Learned estimates of DFT results for materials that may not exist (not calculations)

Calculations on Ca9Mg3CoCu2 (P21/m) with ML-r²SCAN yield a transverse wave speed c$_T$ of 2.35 km/s.
With ML-r²SCAN, we obtain for PtScZn$_4$ intermetallic (#12) a transverse wave speed c$_T$ of 2.21 km/s.
With ML-r2SCAN+U, we obtain for Ca$_2$CoF$_6$ (calcium cobalt fluoride) (#139) a transverse wave speed c$_T$ of 3.21 km/s.
With ML-r²SCAN, we obtain for Y$_3$AsN (#63) a transverse wave speed c$_T$ of 3.37 km/s.
With ML-r2SCAN+rVV10, we obtain for Cd$_{10}$Te$_2$SO$_7$ (#156) a transverse wave speed c$_T$ of 1.53 km/s.
With ML-r2SCAN+rVV10, we obtain for Pr$_6$InTe$_3$As$_3$S$_2$ (#12) a transverse wave speed c$_T$ of 2.34 km/s.
With ML-r2SCAN+rVV10, we obtain for CuBiSe (R-3m) a transverse wave speed c$_T$ of 1.192 km/s.
With ML-r²SCAN, we obtain for Lu$_3$In$_5$O$_{12}$ (lutetium indium oxide) (#230) a transverse wave speed c$_T$ of 2.60 km/s.
With ML-r²SCAN, we obtain for Hf5Ni3 (P4/mmm) a transverse wave speed c$_T$ of 2.06 km/s.
With ML-r²SCAN, we obtain for Rb$_2$HgH$_4$ (rubidium mercury hydride) (#62) a transverse wave speed c$_T$ of 1.44 km/s.
With ML-r²SCAN, we obtain for Hf18Rh2Bi7 (P-62m) a transverse wave speed c$_T$ of 2.04 km/s.
Calculations on CaBTeO$_6$ (#163) with ML-r²SCAN yield a transverse wave speed c$_T$ of 3.34 km/s.
With ML-r2SCAN+rVV10, we obtain for AgIr$_2$Te$_4$ (silver iridium telluride) (#2) a transverse wave speed c$_T$ of 1.73 km/s.
With ML-r²SCAN, we obtain for Rh$_7$Mg$_3$ intermetallic (#12) a transverse wave speed c$_T$ of 2.95 km/s.
With ML-r²SCAN, we obtain for ordered ZrCu$_2$Ga$_{0.5}$Al$_{0.5}$ (#123) a transverse wave speed c$_T$ of 2.69 km/s.
With ML-r2SCAN+rVV10, we obtain for La5Ce4Ag4Se2 (C2/m) a transverse wave speed c$_T$ of 1.69 km/s.